Neural-network predictions for known or invented materials (not first-principles results):

Within ML-r2SCAN+rVV10, Cs4ZnBeGe2Te8 (Cc) is found to have a directionally averaged lattice thermal conductivity κ_l at 300 K for a monoisotopic composition (Peierls–Boltzmann equation, r2SCAN) of 0.30 W/(m·K).

Within ML-r2SCAN+rVV10, KRuCl6 (R-3m) is found to have a CBM effective mass of 4 mₑ.

Within ML-r2SCAN+rVV10, nickel bromide (0001) (R-3m) on top of Ba4As2O(101) (I4/mmm) (remark: this method failed a lab check) is found to have an interfacial work of separation of 0.5 J/m^2.

Within ML-HSE06, a Na dopant on a Ca site (NaCa) in CAS2 (P-1) (remark: further charges may be stable) is found to have a transition level ε(0/-1) measured from the VBM of 0.7 eV.